These calculated values have been blurred a little, so none is exact

Within approximate HSE06, yttrium replacing a hafnium atom paired with a missing oxygen atom in monoclinic HfO2 in P21/c is found to have a binding energy (attraction positive) for Y_Hf(-1) + v_O(+1) → Y_Hf–v_O(0) of 0.47 eV.